Estimates for ideal, clean interfaces

Au(111)/Y-ended aluminium diboride-structured YB2(11−21); ML-predicted r2SCAN+rVV10 (remark: this method has passed no lab check, and failed one on pairs that react); interface separation energy: 2.63 J/m2
film of Im-3m K(100) on P-3m1 Sb2Te(0001); ML-predicted r2SCAN+rVV10; work of separation per unit area: 0.81 J/m2
film of R-3m Bi(0001) on P6/mmm YCu5(0001); ML-predicted r2SCAN+rVV10; work of separation per unit area: 1.26 J/m2
P4/nmm BiOCl(001) on P21/m Bi2In4S9(100); ML-predicted r2SCAN+rVV10; work of separation per unit area: 0.2 J/m2
Zr(0001)/rock salt-structured TaC(110); ML-predicted r2SCAN+rVV10 (remark: this method has passed no lab check, and failed one on pairs that react); interface separation energy: 5.36 J/m2
P-3m1 SrMg2Sb2(0001) on I-42d CuGaSe2(110); ML-predicted r2SCAN+rVV10; work of separation per unit area: 0.65 J/m2
film of Fm-3m LaSb(100) on P6/mmm HfB2(0001); ML-predicted r2SCAN+rVV10; work of separation per unit area: 2.58 J/m2
film of P63mc MoN(10-10) on P63/mmc Ru(10-10); ML-predicted r2SCAN+rVV10; work of separation per unit area: 4.54 J/m2
film of Pnma IrGe(001) on Im-3m Na(110); ML-predicted r2SCAN+rVV10; work of separation per unit area: 1.57 J/m2
film of P63mc Ru7B3(0001) on Fm-3m CdF2(111); ML-predicted r2SCAN+rVV10 (remark: this method failed a lab check: work of separation); work of separation per unit area: 1.36 J/m2
film of R-3m NaScO2(10-14) on P63/mmc MoTe2(0001); ML-predicted r2SCAN+rVV10; work of separation per unit area: 0.38 J/m2
Al(001)/lithium metasilicate-structured Li2SiO3(100); ML-predicted r2SCAN+rVV10 (remark: this method failed a lab check: a work of adhesion's change between two substrates); interface separation energy: 0.47 J/m2
I41/amd Sn(100) on Pm-3m ScPt3(100); ML-predicted r2SCAN+rVV10; work of separation per unit area: 3.12 J/m2
film of I41/amd Mo2N(001) on P-62m TaN(10-10); ML-predicted r2SCAN+rVV10; work of separation per unit area: 3.64 J/m2
film of P63/mmc InSe(0001) on R-3m KNdTe2(10-11); ML-predicted r2SCAN+rVV10; work of separation per unit area: 0.18 J/m2
I4/mmm Pa(110) on Immm RbO(011); ML-predicted r2SCAN+rVV10 (remark: this method failed a lab check: work of separation); work of separation per unit area: 1.22 J/m2
I4/mcm Ta5Ge3(101) on Pm-3m Pd3Sn(111); ML-predicted r2SCAN+rVV10; work of separation per unit area: 3.13 J/m2
film of Pm-3m RuAl(100) on Im-3m Li(110); ML-predicted r2SCAN+rVV10; work of separation per unit area: 3.16 J/m2
P-3m1 Co2AlSi2(01-11) on Fm-3m Al(111); ML-predicted r2SCAN+rVV10; work of separation per unit area: 2.4 J/m2
film of P21/c MoO2(10-1) on Pnma NdBO3(011); ML-predicted r2SCAN+rVV10 (remark: this method failed a lab check: work of separation); work of separation per unit area: 1.05 J/m2
P63/mmc Ru(0001) on P4/mmm PdHg(101); ML-predicted r2SCAN+rVV10; work of separation per unit area: 3 J/m2
film of P6/mmm LaZn5(10-10) on P4/mmm MnPt(110); ML-predicted r2SCAN+rVV10; work of separation per unit area: 3.15 J/m2
Fm-3m MgSe(100) on Pm-3m BaZrO3(100); ML-predicted r2SCAN+rVV10; work of separation per unit area: 0.68 J/m2
film of P63mc MoN(10-10) on Pbca ZnSb(100); ML-predicted r2SCAN+rVV10 (remark: this method failed a lab check: work of separation); work of separation per unit area: 1.46 J/m2
P63/mmc V2AlC(10-10) on P63mc KSnAs(10-10); ML-predicted r2SCAN+rVV10 (remark: this method failed a lab check: work of separation); work of separation per unit area: 1.33 J/m2
Fm-3m YB12(110) on P42/mnm IrO2(100); ML-predicted r2SCAN+rVV10; work of separation per unit area: 4.32 J/m2
film of P63mc AlN(11-20) on C2/c Nb2O5(100); ML-predicted r2SCAN+rVV10; work of separation per unit area: 2.5 J/m2
Zr(0001) on CaZrO3(001) (orthorhombic perovskite structure); ML-predicted r2SCAN+rVV10 (remark: this method failed a lab check: a work of adhesion's change between two substrates); interface separation energy: 2.19 J/m2
film of Fm-3m Co(100) on R-3 Mo3Te4(01-12); ML-predicted r2SCAN+rVV10; work of separation per unit area: 1.31 J/m2
film of Pnnm FeSe2(101) on Pnnm RuP2(101); ML-predicted r2SCAN+rVV10; work of separation per unit area: 1.93 J/m2
film of P42/nmc ZrO2(100) on I41/a CaMoO4(001); ML-predicted r2SCAN+rVV10; work of separation per unit area: 0.76 J/m2
CuAu(101)/aluminium diboride-structured ScB2(10−11); ML-predicted r2SCAN+rVV10 (remark: this method has passed no lab check, and failed one on pairs that react); interface separation energy: 2.97 J/m2